According to ML-HSE06 hybrid DFT, a Cr dopant on a Si site in Mg2SiO4 [Cmc21, no. 36] (remark: further charges may be stable) has a (0/−1) charge transition level above the VBM of 2.48 eV. According to ML-r2SCAN meta-GGA, a (114)-oriented surface of Y7CoS5 [I41md, no. 109] has a γ_surf of 0.89 J/m². At the ML-r2SCAN+U level, Sr3SbV12O32 [Cm, no. 8] shows an estimated band-gap energy of 0.67 eV. At the ML-r2SCAN+rVV10 level, SrHg2Se3 [Cmc21, no. 36] (remark: without LO-TO splitting) shows a highest optical phonon frequency at Γ of 202 cm^-1. At the ML-r2SCAN meta-GGA level, Rb2Zr7O15 [C2/m, no. 12] (temperature: 300) shows an average lattice thermal conductivity κL at 300 K without isotope scattering (Boltzmann transport equation, r2SCAN) of 3.4 W/mK. At the ML-r2SCAN+rVV10 level, Ba2Na4Sb3As [P-4m2] shows a shear modulus of 17.8 GPa. According to ML-r2SCAN meta-GGA, a (10-12)-oriented surface of Zr3SiC2 [P63/mmc, no. 194] has an E_vac − EF of 3.35 eV. At the ML-r2SCAN+rVV10 level, InAs2PS8 [C2/m, no. 12] shows an estimated band-gap energy of 0.94 eV. According to ML-r2SCAN meta-GGA, a TaB2 contact on Ge(110) has an interface energy per unit area of 1.27 J/m². According to ML-r2SCAN meta-GGA, a (001)-oriented surface of BaSc3Si2N [C2/c, no. 15] has an E_vac − EF of 1.88 eV. According to ML-r2SCAN meta-GGA, a-ZrO2 with a LaW overlayer (remark: a learned potential made the glass) has a W_sep (unrelaxed) of 3.34 J/m². According to ML-r2SCAN on a learned potential's paths, interstitial Zr diffusion in ZrTaB4 [Immm, no. 71] (path: the easiest) has a diffusion energy barrier of 1.15 eV. At the ML-r2SCAN meta-GGA level, amorphous Al50La29Ta14Zr7 oxynitride with 41% N (remark: a learned potential made the glass) shows an ε(0) of 17.9. According to ML-r2SCAN+rVV10, amorphous Si87Ca13 oxynitride with 6% N (remark: a learned potential made the glass) has a formation energy relative to the pure elements of -2.87 eV atom⁻¹. At the ML-r2SCAN with HSE06 band edges level, interstitial H in Bi12GeO20 [I23] (in the growth that favours it most) (remark: further charges may be stable) shows a formation energy for EF in the middle of the band gap of 0.28 eV. At the ML-r2SCAN meta-GGA level, PbZnCr2O8 [P21/m, no. 11] shows an effective mass (holes) of 2.89 m0.